Estimates for ideal, clean interfaces

Formula; Theory; Remark; Work of separation [J/m²]
I41/amd Mo2N (001) on top of Fm-3m RbBr (100); ML-predicted r2SCAN+rVV10; this method failed a lab check: work of separation; 0.47
Pm-3m Ni3Si (110) on top of Fm-3m Fe3Al (110); ML-predicted r2SCAN+rVV10; -; 4.6